In<sub>0.625</sub>Ga<sub>0.375</sub>As<sub>0.125</sub>P<sub>0.875</sub>/AlAs<sub>1−x</sub>Sb<sub>x</sub> (x = 0.0625) heterostructure, coherently strained to (001)-oriented In<sub>0.625</sub>Al<sub>0.375</sub>As; ML-HSE06+SOC (remark: this method failed a lab check); valence-band edge of In<sub>0.625</sub>Ga<sub>0.375</sub>As<sub>0.125</sub>P<sub>0.875</sub> above that of AlAs<sub>0.9375</sub>Sb<sub>0.0625</sub>: 0.0 eV
InAs/In<sub>x</sub>Ga<sub>1−x</sub>As (x = 0.5625) heterostructure, coherently strained to (110)-oriented InP; ML-HSE06+SOC (remark: this method failed a lab check); valence-band edge of InAs above that of In<sub>0.5625</sub>Ga<sub>0.4375</sub>As: 0.2 eV
Si<sub>1−x</sub>Ge<sub>x</sub> (x = 0.9375)/Si<sub>1−x</sub>Ge<sub>x</sub> (x = 0.4375) heterostructure, coherently strained to (001)-oriented Si<sub>0.75</sub>Ge<sub>0.25</sub>; ML-HSE06+SOC (remark: this method failed a lab check); valence-band edge of Si<sub>0.0625</sub>Ge<sub>0.9375</sub> above that of Si<sub>0.5625</sub>Ge<sub>0.4375</sub>: 0.5 eV
InAs<sub>1−x</sub>Sb<sub>x</sub> (x = 0.0625)/Zn<sub>0.625</sub>Mg<sub>0.375</sub>Se<sub>0.5625</sub>Te<sub>0.4375</sub> heterostructure, coherently strained to (001)-oriented AlAs<sub>0.8125</sub>Sb<sub>0.1875</sub>; ML-HSE06+SOC (remark: this method failed a lab check); valence-band edge of InAs<sub>0.9375</sub>Sb<sub>0.0625</sub> above that of Zn<sub>0.625</sub>Mg<sub>0.375</sub>Se<sub>0.5625</sub>Te<sub>0.4375</sub>: 0.8 eV